Every entry in this file is a machine-learned estimate of what the listed functional would return, not a calculated or measured result. Some random noise has been added.

Using ML-estimated HSE06, we find that the binding energy (cost of moving the two defects far apart, all species neutral) for the F_Si substitutional defect as a nearest neighbour of the Li-on-Ge substitution in SiGe (F-43m) is 3.40 eV.
Method: ML-estimated HSE06; property: neutral binding energy (referenced to the two isolated neutral defects, positive if pairing is favoured); structure: silicon containing Pd occupying one Si site and a single C atom replacing Si as nearest neighbours; value: 0.52 eV.
Next is an interstitial Mn atom held at a vacant site bordered by four N in substitutional positions in germanium, where ML-estimated HSE06 puts the incremental binding energy (separate cluster and interstitial minus the combined complex, all neutral) at 0.89 eV.
Our ML-estimated HSE06 estimate of the interstitial trapping energy for B at an interstitial site bound to a vacancy decorated with one In on adjacent substitutional sites in Ge (remark: all defects neutral) is 4.67 eV.
In the ML-estimated HSE06 description of a monovacancy with four S substituted in its first shell in silicon after capturing an interstitial O atom, the interstitial binding energy (relative to the existing neutral cluster and a distant neutral interstitial, positive if bound) is about 1.1 eV.
Based on ML-estimated HSE06, the defect-pair binding energy (all species neutral, positive for attraction) for the nearest-neighbour configuration of W at an interstitial site and the Fe_i defect in Si is estimated at 1.2 eV.
Question: For a single As atom replacing Si paired with a single Cu atom replacing Si at nearest-neighbour distance in SiGe, ordered as zinc blende (the real alloy is random), what is the binding energy (drop in energy from two distant neutral defects to one neutral pair) in ML-estimated HSE06? Answer: 1.1 eV.
For the binding energy (drop in energy from two distant neutral defects to one neutral pair) for the 1NN complex of Be at a site normally held by Si with H occupying one Ge site in SiGe, ordered as zinc blende (the real alloy is random), the ML-estimated HSE06 value is 0.97 eV.
